A fitted model's guesses for possibly hypothetical materials (not first-principles results)

crystal  space group  theory  remark  result
amorphous Se96Sr4 oxynitride with 13% N  -  ML-r²SCAN  a learned potential made the glass  estimated band gap including tail states 2.6 eV
a-Si₀.₇₇B₀.₁₉Al₀.₀₄O₁.₃₀₂N₀.₃₈₉  -  ML-r²SCAN+rVV10  a learned potential made the glass  formation energy per atom -2.4 eV per atom
La₅Y₇Al₁₂Ni₇  Pm  ML-r²SCAN  -  B_0 73 GPa
crystalline Pd₃Ir/a-HfO₂ gate stack  -  ML-r²SCAN  a learned potential made the glass  unrelaxed W_ad 1.3 J/m^2